Surrogate-model predictions

Lu at a site normally held by Hf and Li at an interstitial site side by side in polar orthorhombic HfO2 (Pca21) was studied in estimated HSE06, where its charge-neutral pair binding energy equals 5.3 eV.